Estimated by a model fitted to DFT

{"compound": "rock-salt MgO", "system": "I on O's site next to Ti on Mg's site", "method": "surrogate HSE06", "remark": "shallow levels aren't counted", "energy of the +3/+2 transition above the valence band top [eV]": 2.67}